Neural-network predictions for materials that may not exist (not simulated directly).

Q: What does ML-r²SCAN give for CaTa₂Te₄ [C2/m]?
A: The bulk modulus is 51.1 GPa.

Task: estimate the ML-r²SCAN+rVV10 result for KGaGeTe3 [Cmcm].
Answer: bulk modulus 25.3 GPa

Q: What does ML-r²SCAN give for ZnGaCu2Ag [P-1]?
A: The bulk modulus is 118 GPa.

Q: What does ML-LDA give for Ta₄Cu₅ [I4/mmm]?
A: The bulk modulus is 206 GPa.

Task: estimate the ML-r²SCAN result for Sr₃Ir₄Ga₂ [C2/m].
Answer: bulk modulus 87 GPa

Task: estimate the ML-r²SCAN result for MgAu₄Ge [C2/c].
Answer: bulk modulus 104 GPa

Q: What does ML-r²SCAN give for PrMo₂SbO₉ [P2₁]?
A: The bulk modulus is 40.8 GPa.

Q: What does ML-r²SCAN+rVV10 give for Sr₃C₁₄O₃ [P-1]?
A: The bulk modulus is 119 GPa.